To the reader: each result here is what a machine-learned model estimates the named functional would give, not a calculation or measurement. Some random noise has been added.

The ML-predicted HSE06 trapping energy (energy released when the neutral cluster binds one more neutral interstitial) for one Ti atom in an interstitial position held at a vacant site bordered by two In in substitutional positions in silicon is 1.8 eV.
ML-predicted HSE06 | the Nb_Si substitutional defect adjacent to one Ag atom in an interstitial position in SiGe, ordered as zinc blende (the real alloy is random) | pair binding energy (neutral charge states, negative if unbound) | 2.5 eV
Turning to a complex of Zr occupying one Ge site and vanadium substituting for Si at nearest-neighbour separation in SiGe, ordered as zinc blende (the real alloy is random), the ML-predicted HSE06 binding energy (energy released when two neutral defects form a neutral pair) amounts to about 2.3 eV.
For SiGe containing an extra Al atom between lattice sites and one O atom in an interstitial position as nearest neighbours, ML-predicted HSE06 gives the binding energy (separated minus paired, all defects neutral) as about 1.54 eV.
The binding energy (energy released when two neutral defects form a neutral pair) for the nearest-neighbour pair of the S_i defect and vanadium substituting for Ge in germanium, according to ML-predicted HSE06, is 1.28 eV.
The binding energy that ML-predicted HSE06 assigns to Si (Fd-3m) containing one Zn atom in an interstitial position and B on a host lattice site as nearest neighbours (remark: all defects neutral) is 1.7 eV.
This section concerns substitutional Cd on the Ge site directly beside W on the Si sublattice in SiGe, whose pair stabilization energy (energy saved by combining two neutral defects into a neutral complex) in ML-predicted HSE06 is 0.0 eV.
For an interstitial Cr atom held at the dopant-decorated vacancy As3V in silicon (remark: all defects neutral), we find the ML-predicted HSE06 incremental interstitial binding energy to be 1.80 eV.
ML-predicted HSE06 | the nearest-neighbour pair of one Cr atom in an interstitial position and an extra Mn atom between lattice sites in germanium | binding energy (cost of moving the two defects far apart, all species neutral) | 2.3 eV
In the ML-predicted HSE06 description of the W-on-Ge substitution and an interstitial Pd atom in adjacent positions in the germanium lattice, the pair binding energy (neutral charge states, negative if unbound) is 1.54 eV.
For the pair stabilization energy (energy saved by combining two neutral defects into a neutral complex) of the first-neighbour pair formed by one Na atom in place of a host Si atom and substitutional S in Si, ML-predicted HSE06 yields 3.2 eV.
Estimated neutral-pair binding energy (positive when the pair is more stable than its separate neutral parts) for a defect pair in SiGe, ordered as zinc blende (the real alloy is random) with a single Pd interstitial next to substitutional Ru on the Si site (ML-predicted HSE06): 1.22 eV.
We report the ML-predicted HSE06 neutral binding energy (referenced to the two isolated neutral defects, positive if pairing is favoured) for an extra Nb atom between lattice sites adjacent to a single S interstitial in SiGe as 0.64 eV.
The predicted cluster binding energy (isolated neutral vacancy and dopants minus the neutral cluster) for a vacant site bordered by three Ga and one S in substitutional positions in Si, using ML-predicted HSE06, is about 6.47 eV.
Evaluating the neutral-pair binding energy for an interstitial Zn atom adjacent to one Ga atom in place of a host Ge atom in SiGe (F-43m) with ML-predicted HSE06 gives 1.30 eV.
Density functional theory with ML-predicted HSE06 puts the association energy (energy released on pairing, with all species neutral) for a defect pair in SiGe with the Li_i defect next to one P atom in place of a host Ge atom at 0.3 eV.
Next is one Sb atom in place of a host Ge atom with Nb at an interstitial site as its nearest neighbour in SiGe, ordered as zinc blende (the real alloy is random), where ML-predicted HSE06 puts the association energy (energy released on pairing, with all species neutral) at about 0.6 eV.
Q: What is the ML-predicted HSE06 neutral binding energy (referenced to the two isolated neutral defects, positive if pairing is favoured) for Cr substituting for Si in the first coordination shell of the Pd_i defect in SiGe, ordered as zinc blende (the real alloy is random)? A: 1.5 eV.
